ML-r2SCAN gives Ta6W5Hg2 (space group I4/mmm) a minimum unscreened plasma energy over polarizations of 2.54 eV.
ML-r2SCAN+rVV10 gives Co3PdTi8 (space group C2/m) a minimum unscreened plasma energy over polarizations of 2.18 eV.
ML-r2SCAN predicts that NiIn4Al2Si (space group P4/mmm) has a minimum unscreened plasma energy over polarizations of 6.08 eV.
ML-r2SCAN predicts that HfZn2NiRu3C (space group P4/mmm) has a minimum unscreened plasma energy over polarizations of 2.78 eV.
ML-r2SCAN predicts that Pr14MgPt7Au2 (space group R3m) has a minimum unscreened plasma energy over polarizations of 1.54 eV.
ML-r2SCAN gives Zr9V4Ni18Pd2C12 (space group P-1) a minimum unscreened plasma energy over polarizations of 1.49 eV.
ML-r2SCAN gives Mg14FeZn (space group Amm2) a minimum unscreened plasma energy over polarizations of 4.60 eV.
ML-r2SCAN gives NdHf2In (space group P4/mmm) a minimum unscreened plasma energy over polarizations of 3.06 eV.